Rough figures, taken from calculations and perturbed at random

According to approximate HSE06, P on Si's site next to interstitial F in 4H-SiC (space group P63mc) has a +2/0 charge-state transition energy above the VBM of 0.58 eV.